Properties predicted by machine learning for possibly hypothetical materials (not simulated directly).

ML-RPBE run on Y3UIn4Te4 (P-3m1, trigonal), (01-13) facet finished: adsorption energy of O by RPBE = -1.59 eV
an ML model of the study of adsorption in HSE06 (starting from r²SCAN+rVV10's structures) run on YCuGe (P-62m, hexagonal), (10-10) facet finished: adsorption energy of S by HSE06 = -2.99 eV
ML-BEEF-vdW, on RPBE's structures run on Mn2Nb3Fe4Pd2C4 (P4/m, tetragonal), (100) facet finished: adsorption energy of Cl by BEEF-vdW = -1.84 eV
ML-DFT-r2SCAN run on cobalt diphosphide (P21212, orthorhombic), (001) facet finished: adsorption energy of CO by r2SCAN = -1.29 eV